{"compound": "Ca3Sc4O8", "space_group": "R-3m", "method": "ML-r2SCAN meta-GGA", "cohesive energy Ec [eV atom⁻¹]": 6.37}
{"compound": "CeIrAl3", "space_group": "I4mm", "method": "ML-r2SCAN+rVV10", "cohesive energy Ec [eV atom⁻¹]": 5.38}
{"compound": "Be13 S15 Zn1", "space_group": "Cm, monoclinic", "method": "ML-r2SCAN meta-GGA", "cohesive energy Ec [eV atom⁻¹]": 4.36}
{"compound": "ordered SnSe₀.₂₅S₀.₇₅", "space_group": "Pm, monoclinic", "method": "ML-r2SCAN+rVV10", "cohesive energy Ec [eV atom⁻¹]": 3.69}
{"compound": "Ge1 O1 Zr1", "space_group": "C2/m, monoclinic", "method": "ML-r2SCAN meta-GGA", "cohesive energy Ec [eV atom⁻¹]": 6.12}
{"compound": "Po1 S4 Sn5", "space_group": "I4mm, tetragonal", "method": "ML-r2SCAN+rVV10", "cohesive energy Ec [eV atom⁻¹]": 3.53}
{"compound": "Pb15WSe24", "space_group": "P1", "method": "ML-r2SCAN+rVV10", "cohesive energy Ec [eV atom⁻¹]": 3.39}
{"compound": "Ag1 Cl6 Li2 Na3", "space_group": "C2/m, monoclinic", "method": "ML-r2SCAN meta-GGA", "cohesive energy Ec [eV atom⁻¹]": 3.23}
{"compound": "Al1 Mn2 Pd9", "space_group": "P4/mmm, tetragonal", "method": "ML-r2SCAN meta-GGA", "cohesive energy Ec [eV atom⁻¹]": 4.36}
{"compound": "Y2GeO5", "space_group": "P-42m", "method": "ML-r2SCAN meta-GGA", "cohesive energy Ec [eV atom⁻¹]": 6.42}
{"compound": "Lu2 O2 Sn1", "space_group": "I4/mmm, tetragonal", "method": "ML-r2SCAN+rVV10", "cohesive energy Ec [eV atom⁻¹]": 6.41}
{"compound": "As1 Ca1 Ga1", "space_group": "P-6m2, hexagonal", "method": "ML-r2SCAN meta-GGA", "cohesive energy Ec [eV atom⁻¹]": 3.48}
{"compound": "Cu5 Rb3 Se15 Th5 Tl2", "space_group": "Cmcm, orthorhombic", "method": "ML-r2SCAN+rVV10", "cohesive energy Ec [eV atom⁻¹]": 4.74}
{"compound": "Al8 La1 Mn4", "space_group": "I4/mmm, tetragonal", "method": "ML-r2SCAN meta-GGA", "cohesive energy Ec [eV atom⁻¹]": 3.86}
{"compound": "B3 H18 N9 O8 Pb1", "space_group": "Pc, monoclinic", "method": "ML-r2SCAN+rVV10", "cohesive energy Ec [eV atom⁻¹]": 4.18}
{"compound": "F1 Hf1 K1 Mn1 O4", "space_group": "Pna2₁, orthorhombic", "method": "ML-r2SCAN meta-GGA", "cohesive energy Ec [eV atom⁻¹]": 5.69}
{"compound": "Co5 Rh7", "space_group": "P4₂/mnm, tetragonal", "method": "ML-r2SCAN meta-GGA", "cohesive energy Ec [eV atom⁻¹]": 5.08}
{"compound": "Mg5Sn2", "space_group": "C2/m", "method": "ML-r2SCAN meta-GGA", "cohesive energy Ec [eV atom⁻¹]": 2.24}
{"compound": "Cs1 Li1 Se1", "space_group": "P4/nmm, tetragonal", "method": "ML-r2SCAN+rVV10", "cohesive energy Ec [eV atom⁻¹]": 3.14}
{"compound": "Mn1 N5 Sc4", "space_group": "Immm, orthorhombic", "method": "ML-r2SCAN meta-GGA", "cohesive energy Ec [eV atom⁻¹]": 6.19}
{"compound": "Hf3NbTe8", "space_group": "R-3m", "method": "ML-r2SCAN meta-GGA", "cohesive energy Ec [eV atom⁻¹]": 4.51}
{"compound": "Cl1 I2 Mg3 Sb1", "space_group": "Pm, monoclinic", "method": "ML-r2SCAN+rVV10", "cohesive energy Ec [eV atom⁻¹]": 2.87}
{"compound": "Ge2 Ni1 Y3", "space_group": "C222₁, orthorhombic", "method": "ML-r2SCAN meta-GGA", "cohesive energy Ec [eV atom⁻¹]": 4.97}
{"compound": "La15 Si1 Y4", "space_group": "P4/mmm, tetragonal", "method": "ML-r2SCAN meta-GGA", "cohesive energy Ec [eV atom⁻¹]": 4.06}
{"compound": "As2 Ge1 Se1", "space_group": "Pmc2₁, orthorhombic", "method": "ML-r2SCAN meta-GGA", "cohesive energy Ec [eV atom⁻¹]": 3.07}
{"compound": "Cd2 Hg1 Te3", "space_group": "Pnnm, orthorhombic", "method": "ML-r2SCAN+rVV10", "cohesive energy Ec [eV atom⁻¹]": 2.14}
{"compound": "LaHo7Mg24As8P16", "space_group": "P222", "method": "ML-r2SCAN+rVV10", "cohesive energy Ec [eV atom⁻¹]": 3.97}
{"compound": "Ac2 Al1 Hg3 Y2", "space_group": "P2/m, monoclinic", "method": "ML-r2SCAN+rVV10", "cohesive energy Ec [eV atom⁻¹]": 3.32}
{"compound": "K2 Li1 Sb2 Tl1", "space_group": "Ibam, orthorhombic", "method": "ML-r2SCAN+rVV10", "cohesive energy Ec [eV atom⁻¹]": 2.42}
{"compound": "B6 Fe2 Hf10 Th1", "space_group": "R-3m, rhombohedral", "method": "ML-r2SCAN meta-GGA", "cohesive energy Ec [eV atom⁻¹]": 6.61}
{"compound": "B2 Cr1 V2", "space_group": "P4/mbm, tetragonal", "method": "ML-r2SCAN meta-GGA", "cohesive energy Ec [eV atom⁻¹]": 5.76}
{"compound": "Ga2 In1 S1 Se3", "space_group": "Cc, monoclinic", "method": "ML-r2SCAN+rVV10", "cohesive energy Ec [eV atom⁻¹]": 3.49}